# Estimates from a network trained on simulations for known or invented materials

Calculations on PdSr₃N₂ (C2/c) with ML-r2SCAN yield an electronic DOS g(E_F) of 0.094 per eV per atom.
With ML-r2SCAN, we obtain for SrNi3Mg2 (P6/mmm) an electronic DOS g(E_F) of 0.543 per eV per atom.
Calculations on Bi₂Sr₄P (P4̄m2) with ML-r2SCAN+rVV10 yield an electronic DOS g(E_F) of 0.68 per eV per atom.
Calculations on Mn₆GeSnC₂ (P4/mmm) with ML-r2SCAN yield an electronic DOS g(E_F) of 0.393 per eV per atom.
With ML-r2SCAN, we obtain for Fe₇Cr₂Gd₂Si₈ (Ibam) an electronic DOS g(E_F) of 0.370 per eV per atom.
Calculations on Zn₂AgIr (P4/mmm) with ML-r2SCAN yield an electronic DOS g(E_F) of 0.230 per eV per atom.
With ML-r2SCAN, we obtain for W₂Mo₂Al₃Th₉C₁₂ (P3̄m1) an electronic DOS g(E_F) of 0.348 per eV per atom.
Calculations on Pr2Mo7Al (P-4m2) with ML-r2SCAN yield an electronic DOS g(E_F) of 0.69 per eV per atom.
Calculations on BeB₇P₈ (F4̄3m) with ML-r2SCAN yield an electronic DOS g(E_F) of 0.169 per eV per atom.
Calculations on Au₄AgCa₅ (P4/mmm) with ML-r2SCAN yield an electronic DOS g(E_F) of 0.70 per eV per atom.
Calculations on Al₈Ir₄B (I4₁/acd) with ML-r2SCAN yield an electronic DOS g(E_F) of 0.301 per eV per atom.
Calculations on Sr10Mg5In15Sn12Ge8 (Pmmn) with ML-r2SCAN yield an electronic DOS g(E_F) of 0.199 per eV per atom.